These calculated values have been blurred a little, so none is exact

Compound	System	Theory	Fermi-level-dependent binding energy at mid-gap [eV]
monoclinic ZrO2	Nb atom occupying a Zr site paired with an extra, interstitial O atom	approximate HSE06	0.18